| compound | symmetry | method | Debye velocity [km/s] |
|---|---|---|---|
| rhombohedral YMgTi4As2 | No. 166 | ML-r²SCAN | 3.59 |
| hexagonal Y3IrAg2In3 | No. 189 | ML-r²SCAN | 2.27 |
| Y2RuGe | P21/m | ML-r²SCAN | 2.38 |
| monoclinic Au2ZnIn | No. 11 | ML-r²SCAN | 1.40 |
| Sc3Ni8Pt | R3m | ML-r²SCAN | 3.40 |
| orthorhombic PdPtCuP | No. 47 | ML-r²SCAN | 2.07 |
| Pa2Ti3Pd | R-3m | ML-r²SCAN | 2.38 |
| tetragonal BaCaCu2Ge3SbPt2 | No. 115 | ML-r²SCAN | 2.25 |
| Li3CaRu3PtO12 | P1 | ML-r²SCAN+U | 4.11 |
| monoclinic KNaP2O6 | No. 15 | ML-r²SCAN | 3.30 |
| tetragonal MoRh2Zn | No. 123 | ML-r²SCAN | 3.61 |
| tetragonal Ta2PtNiSn2 | No. 122 | ML-r²SCAN | 2.81 |
| cubic Ca3Co4Ga4 | No. 217 | ML-r²SCAN | 3.12 |
| tetragonal Tl2TcO6 | No. 136 | ML-r²SCAN+U | 2.51 |
| hexagonal Ru2AgGe | No. 194 | ML-r²SCAN | 2.54 |
| orthorhombic Ti3CAs | No. 63 | ML-r²SCAN | 4.91 |
| tetragonal CoAlSi | No. 129 | ML-r²SCAN | 4.65 |
| cubic LiBa2(CN2)Br3 | No. 227 | ML-r²SCAN | 2.07 |
| trigonal Ti2Cr8Pd3Ru3 | No. 164 | ML-r²SCAN | 3.34 |
| monoclinic ScNiO3 | No. 9 | ML-r²SCAN+U | 4.52 |
| Pt4Cu2AgAl | R-3m | ML-r²SCAN | 2.23 |
| triclinic SrCa7Mn5Ti3O23 | No. 1 | ML-r²SCAN+U | 4.99 |
| tetragonal ErNi2Si2 | No. 139 | ML-r²SCAN | 3.53 |
| monoclinic Ca5NbN5 | No. 8 | ML-r²SCAN | 3.97 |